Estimates from a network trained on simulations for possibly hypothetical materials (not first-principles results):

KSb (potassium antimonide) (#14) / ML-r2SCAN+rVV10 / conduction-band effective mass 0.55 m_0
Mg3NiH4O6 (#1) / ML-r2SCAN+rVV10 / conduction-band effective mass 6.7 m_0
Sn3GeO4 (#155) / ML-DFT (r2SCAN) / conduction-band effective mass 0.62 m_0
BaAsO3 (#8) / ML-DFT (r2SCAN) / conduction-band effective mass 1.32 m_0
Li2In2W3TeO16 (#3) / ML-DFT (r2SCAN) / conduction-band effective mass 2.29 m_0
TlV4O8 (Cm) / ML-r2SCAN+U / conduction-band effective mass 5.7 m_0
H13C22Cl2O3F7 (#2) / ML-r2SCAN+rVV10 / conduction-band effective mass 8.3 m_0
HgCr2S4 (mercury chromium sulfide) (#164) / ML-r2SCAN+rVV10 / conduction-band effective mass 0.75 m_0